Estimates for ideal, clean interfaces

Within surrogate r2SCAN+rVV10, Nb(110) [Im-3m] on InP(110) [F-43m] (remark: this method failed a lab check: work of separation) is found to have a work of separation of 2.79 J/m².
La(111) [Fm-3m] on Ni3S2(01-12) [R32] was studied in surrogate r2SCAN+rVV10, where its work of separation equals 3.11 J/m².
Within surrogate r2SCAN+rVV10, SrPd2(100) [Fd-3m] on RuAl(100) [Pm-3m] is found to have a work of separation of 3.17 J/m².
Fe(110) [Im-3m] on BN(100) [F-43m] was studied in surrogate r2SCAN+rVV10 (remark: this method failed a lab check: work of separation), where its work of separation equals 3.45 J/m².
Within surrogate r2SCAN+rVV10, Ibam V6Si5(010) on Fm-3m HfC(100) is found to have a work of separation of 2.95 J/m².
Within surrogate r2SCAN+rVV10, Nb(100) [Im-3m] on Ti2AlN(0001) [P6_3/mmc] is found to have a work of separation of 3.98 J/m².
TaIr3(100) [Pm-3m] on Hf3Al3C5(0001) [P6_3/mmc] was studied in surrogate r2SCAN+rVV10, where its work of separation equals 4.92 J/m².
Within surrogate r2SCAN+rVV10, I4/mmm SrGa4(112) on Fm-3m PbS(110) (remark: this method failed a lab check: work of separation) is found to have a work of separation of 0.94 J/m².
Within surrogate r2SCAN+rVV10, Pm-3m SrHg(110) on Fm-3m CaF2(110) (remark: this method failed a lab check: work of separation) is found to have a work of separation of 1.15 J/m².
Zr5Ge3(10-10) [P6_3/mcm] on Cr3C2(001) [Pnma] was studied in surrogate r2SCAN+rVV10, where its work of separation equals 4.07 J/m².
Nb2Se3(10-1) [P2_1/m] on Ca4Bi2O(001) [I4/mmm] was studied in surrogate r2SCAN+rVV10 (remark: this method failed a lab check: work of separation), where its work of separation equals 0.61 J/m².
Within surrogate r2SCAN+rVV10, Pd(001) in contact with N-ended TaN(0001) (tungsten carbide type) (remark: this method has passed no lab check, and failed one on pairs that react) is found to have a work of separation of 2.58 J/m².
Within surrogate r2SCAN+rVV10, Fm-3m Pt(100) on P-62m Pt2Ge(10-10) is found to have a work of separation of 3.76 J/m².
Co2FeGa(111) [Fm-3m] on Ta2Se3(10-1) [P2_1/m] was studied in surrogate r2SCAN+rVV10, where its work of separation equals 1.65 J/m².
Within surrogate r2SCAN+rVV10, PtTe(0001) [R-3m] on HfSiO4(101) [I4_1/amd] (remark: this method failed a lab check: work of separation) is found to have a work of separation of 0.61 J/m².
Ti6Ge5(011) [Ibam] on Pt2Si(100) [I4/mmm] was studied in surrogate r2SCAN+rVV10, where its work of separation equals 3.37 J/m².
Within surrogate r2SCAN+rVV10, Na(110) [Im-3m] on Gd2Ti2O7(110) [Fd-3m] (remark: this method failed a lab check: work of separation) is found to have a work of separation of 0.9 J/m².
Within surrogate r2SCAN+rVV10, YPd3(110) [Pm-3m] on CuAu3(100) [Pm-3m] is found to have a work of separation of 3.2 J/m².
Within surrogate r2SCAN+rVV10, Sr(001) in contact with aluminium diboride-type ScB2(10−11) (remark: this method has passed no lab check, and failed one on pairs that react) is found to have a work of separation of 1.62 J/m².
Pnma Ru2Si(010) on C2/m BiSe2(100) was studied in surrogate r2SCAN+rVV10 (remark: this method failed a lab check: work of separation), where its work of separation equals 2.27 J/m².
I4/mcm Hf2Ge(101) on R-3m CuInO2(01-12) was studied in surrogate r2SCAN+rVV10 (remark: this method failed a lab check: work of separation), where its work of separation equals 2.01 J/m².
Within surrogate r2SCAN+rVV10, P3121 BaZnO2(10-10) on R3c Ag3AsSe3(11-20) is found to have a work of separation of 0.98 J/m².
TmTl(110) [Pm-3m] on Ni2Ge(001) [Pnma] was studied in surrogate r2SCAN+rVV10, where its work of separation equals 3.49 J/m².
La4Ti3O12(0001) [R-3] on NiF2(101) [P4_2/mnm] was studied in surrogate r2SCAN+rVV10, where its work of separation equals 1.03 J/m².
Pnma MoGe2(001) on I41/amd GdVO4(100) was studied in surrogate r2SCAN+rVV10 (remark: this method failed a lab check: work of separation), where its work of separation equals 1.35 J/m².
BaNb7O9(001) [P4/mmm] on TiAl(101) [P4/mmm] was studied in surrogate r2SCAN+rVV10, where its work of separation equals 1.64 J/m².
Within surrogate r2SCAN+rVV10, Imma BaAg2(011) on Pm-3m YPd3(111) is found to have a work of separation of 1.82 J/m².
Within surrogate r2SCAN+rVV10, ZrTe2(0001) [P-3m1] on Ta2C(10-10) [P-3m1] is found to have a work of separation of 1.89 J/m².
I4/mcm Ta2Ni(101) on Fm-3m CaO(100) was studied in surrogate r2SCAN+rVV10 (remark: this method failed a lab check: work of separation), where its work of separation equals 1.51 J/m².
Fddd RuAl2(001) on P212121 BaSiO3(001) was studied in surrogate r2SCAN+rVV10, where its work of separation equals 0.97 J/m².
Within surrogate r2SCAN+rVV10, P6/mmm NbAu2(10-10) on Pnma BaCu2S2(001) (remark: this method failed a lab check: work of separation) is found to have a work of separation of 3.53 J/m².
Within surrogate r2SCAN+rVV10, BaAgP(0001) [P6_3/mmc] on Se(10-10) [P3_121] is found to have a work of separation of 1.02 J/m².